Surrogate-model predictions

crystal  symmetry  system  functional  remark  result
rock-salt MgO  -  vacant O site next to a V_O vacancy  estimated HSE06  shallow levels aren't counted  (+1/0) level measured from the valence band maximum 3.91 eV
Nb  -  I on the Nb site paired with a Nb vacancy, bcc  ML-predicted r2SCAN  -  diffusion barrier 1.22 eV
TaC  -  Au_Ta + V_Ta complex, rock-salt  estimated r2SCAN  -  migration barrier 4.38 eV
ZnTe  F-43m  La substituting Zn and migrating via a Zn vacancy in the -1 charge state, zinc-blende  ML-predicted r2SCAN  -  energy barrier for diffusion (excluding formation) 1.61 eV
β-Ga2O3  -  complex of Mo replacing a Ga atom and a Sb atom occupying a Ga site  ML-HSE06  shallow levels aren't counted  +1/0 ionization level above the VBM 3.41 eV
o-HfO2  Pca21  Al_Hf-Se_O complex  estimated HSE06  -  binding energy (positive if they attract) (between neutral defects) 2.05 eV
Si  -  diffusing Re interstitials, q = 0, diamond-cubic  surrogate r2SCAN  -  migration barrier 1.41 eV
θ-Al2O3  -  +3 state of the Ta interstitial  ML-r2SCAN  -  activation energy for migration 1.68 eV
zircon-type HfSiO4  -  complex of the Fe-on-Hf substitution and an interstitial H atom at nearest-neighbour separation  ML-HSE06  -  charge-conserving binding energy for Fe_Hf(-2) + H_i(+1) → Fe_Hf–H_i(-1) 1.83 eV
zinc-blende SiGe  -  nearest-neighbor pair of magnesium at a silicon site and substitutional boron on the silicon sublattice, an ordered alloy  surrogate HSE06  shallow levels aren't counted  location of ε(0/-1) above the valence band edge 0.12 eV
cuprite (Cu2O)  -  I on O's site next to interstitial Li  ML-estimated HSE06  -  binding energy (positive if they attract) (I_O(-1) + Li_i(+1) → I_O–Li_i(0)) 0.87 eV
HfZrO4  Pc  complex of the F interstitial and the Sr_Hf substitutional defect at nearest-neighbour separation, an ordered alloy  ML-predicted HSE06  shallow levels aren't counted  ε(0/-1) − E_V 0.95 eV
SiC  P63mc  N_C bound to a nearest-neighbour C vacancy, q = 0, 4H  surrogate r2SCAN  -  migration energy 3.79 eV
cubic Y2O3  -  Si on Y's site next to Sn on Y's site  ML-predicted HSE06  -  pair binding energy at total charge -4 0.32 eV
zinc-blende CdTe  -  Al on Cd's site next to I on Te's site  ML-HSE06  -  binding energy for E_F pinned at the conduction band's bottom -0.35 eV
quartz-type GeO2  -  Al on Ge's site next to I on O's site  ML-estimated HSE06  -  binding energy (positive if they attract) (Fermi level at the host's own trapped hole's level) 2.2 eV
Sc2O3  Ia-3  Cl_O–V_O complex in charge state +1, bixbyite  surrogate r2SCAN  -  energy barrier for diffusion (excluding formation) 3.02 eV
monoclinic ZrO2  P21/c  P on Zr's site next to Sb on Zr's site  ML-HSE06  -  complex binding energy with E_F at mid-gap 0.3 eV
zinc-blende AlAs  -  calcium substituting for aluminum beside a Be_Al substitution  ML-HSE06  shallow levels aren't counted  ε(-1/-2) referenced to the valence band edge 0.78 eV
zinc-blende GaAs  -  nearest-neighbor pair of a missing arsenic atom and zirconium in place of one gallium atom  ML-predicted HSE06  shallow levels aren't counted  location of ε(+2/0) above the valence band edge 0.43 eV
bromellite (BeO)  -  1NN complex of substitutional Sr on the Be site with Li on the Be sublattice  estimated HSE06  -  complex binding energy for total charge -3 -0.56 eV
α-quartz SiO2  -  substitutional phosphorus on the silicon sublattice paired with a hydrogen atom at an interstitial site  ML-HSE06  -  pair binding energy at total charge -2 0.09 eV
α-stannous oxide  -  Sn-site Na adjacent to an interstitial vanadium atom  ML-predicted HSE  -  pair binding energy for Na$_\text{Sn}^{-}$ + vanadium$_\text{i}^{3+}$ → (Na$_\text{Sn}$–vanadium$_\text{i}$)$^{2+}$ (positive means attraction) 1.16 eV
β-Si3N4  -  P on the Si site beside Ga replacing a Si atom  ML-estimated HSE06  -  binding energy (positive if they attract) (Fermi level at the valence band's top) 0.27 eV
B4 ZnO  -  Ge substituting for Zn and As substituting for Zn side by side  estimated HSE06  shallow levels aren't counted  +3/+2 thermodynamic level (from VBM) 1.81 eV
cubic diamond (C)  -  complex of Ge at a C site and an extra, interstitial Ni atom  estimated HSE06  -  energy gain upon Ge_C(0) + Ni_i(0) → Ge_C–Ni_i(0) 0.24 eV
antiferrodistortive SrTiO3  -  nearest-neighbor pair of substitutional fluorine on the oxygen sublattice and substitutional calcium on the strontium sublattice  surrogate HSE06  -  complex binding energy for total charge +1 -0.15 eV
wurtzite GaN  P63mc  I on N's site next to Mn on Ga's site  surrogate HSE06  shallow levels aren't counted  ε(+2/+1) measured down from the conduction band edge 2.33 eV
wurtzite AlN  P63mc  nearest-neighbour configuration of the B-on-Al substitution and Ta occupying one Al site  ML-HSE06  -  pair binding energy (B_Al(0) + Ta_Al(-1) → B_Al–Ta_Al(-1)) 0.73 eV
bulk 2H-MoS2  -  interstitial C next to interstitial Co  ML-estimated HSE06  -  binding energy of the complex formed via C_i(+1) + Co_i(+1) → C_i–Co_i(+2) -0.07 eV
InP  F-43m  S(i)(+2), zinc-blende  estimated HSE06  -  migration enthalpy 1.37 eV
anatase TiO2  -  C interstitial and a single Hf atom replacing Ti on neighbouring sites  ML-estimated HSE06  -  energy gain upon Hf_Ti(0) + C_i(-1) → Hf_Ti–C_i(-1) 0.11 eV